Estimates from a network trained on simulations for possibly hypothetical materials (not calculations).

Task: estimate the ML-r2SCAN+U result for Pb₅HfTi₄O₁₅ [Cm, #8].
Answer: effective hole mass 0.7 mₑ

Task: estimate the ML-r2SCAN result for the (0 1 0) Cd₁₅PdSe₁₅ surface [Pc, #7].
Answer: Ead of F using r²SCAN 0.5 eV

Task: estimate the ML-r2SCAN result for AgCu₂PO₄ [Pmn2₁, #31].
Answer: orientation-averaged linear expansion coefficient α(300 K) 13 ppm/°C

Q: What does ML-r2SCAN with HSE06 band edges give for TaNi₂Ga/H-terminated diamond (001) (remark: this method failed a lab check)?
A: The n-SBH is 4.9 eV.